# Predictions of a model fitted to DFT for possibly hypothetical materials

Within ML-r2SCAN, quasi-harmonic to first order, ordered Ba₀.₇₅Ca₀.₂₅LaCN₃ (P2₁/c, #14) is found to have a r²SCAN orientation-averaged coefficient of linear thermal expansion at 300 K of 12.5 10⁻⁶/K.
amorphous Al61Sr22Pd17 oxynitride with 50% N was studied in ML-r2SCAN meta-GGA (remark: a learned potential made the glass), where its low-frequency dielectric constant equals 12.4.